Surrogate-model predictions

TaIr<sub>3</sub>(111) grown on ScPt(111) by ML-predicted r2SCAN+rVV10 => work of separation (WoS) 3.77 J/m2
HfIr<sub>3</sub>(111) grown on NiF<sub>2</sub>(101) by ML-predicted r2SCAN+rVV10 (remark: this method failed a lab check: work of separation) => work of separation (WoS) 1.67 J/m2